Zn3Po2I2 (space group Pmn21) by ML-r²SCAN → optical dielectric constant 6.57
Cc Cu2GeS3(010) on Fm-3m Na2O(110) by ML-r2SCAN+rVV10 with HSE06 band edges → Ev(film) - Ev(substrate) 1.96 eV
Ti-terminated titanium aluminum carbide 312 (0001) (312 MAX type) covered by iron(110) by ML-r2SCAN+rVV10 (remark: this method failed a lab check) → interfacial work of separation 4.70 J m⁻²
AgCuAl2O4 (space group P-6m2, hexagonal), paired Ag-on-Cu and Cu-on-Ag antisites, charge: 0 by ML-r²SCAN → energy cost of swapping two nearby atoms 0.27 eV